compound, space group, system, method, remark, result
Ta2RhBi, P21/m, -, ML-r2SCAN meta-GGA, -, Debye characteristic temperature 197 K
CaSe, No. 225, Er at the Ca position, ML-HSE06 hybrid DFT, further charges may be stable; 4f levels left out, Ec − ε(0/+) 0.02 eV
CsKMgF4, No. 107, -, ML-r2SCAN shifted to the HSE06 gap, -, ideal solar cell efficiency for a 0.5 μm thick absorber with direct absorption only 0.0 %
Cu12Ti4BO16, I23, -, ML-HSE06 hybrid DFT, -, net spin moment 0.004 Bohr magnetons per atom
monoclinic PrSc3(BO3)4, -, -, ML-r2SCAN shifted to the HSE06 gap, 4f levels left out, estimated E_onset − Eg 0.160 eV
OsSi22O44(AsO4), No. 5, -, ML-r2SCAN meta-GGA, -, E_coh 6.28 eV per atom
KLaO2(10-14) [R-3m]/PbTe(100) [Fm-3m] heterostructure, -, -, ML-r2SCAN+rVV10 with HSE06 band edges, -, conduction band step from PbTe to KLaO2 3.06 eV
Ni2ZrGeO6, R3, at 300 K, ML-r2SCAN+U, -, κL 10.2 W/m·K